| crystal | space group | case | theory | lattice heat diffusivity [mm²/s] |
|---|---|---|---|---|
| MoLaO4Br | P2_1/m | temp. 300 K | ML-r2SCAN | 0.59 |
| MgSrBaS3 | P-1 | temp. 300 K | ML-r2SCAN+rVV10 | 1.42 |
| IrScO4 | P2_1/c | temp. 300 K | ML-r2SCAN | 5.7 |
| Be5Al6Te2Se12 | P1 | at 300 K | ML-r2SCAN+rVV10 | 8.9 |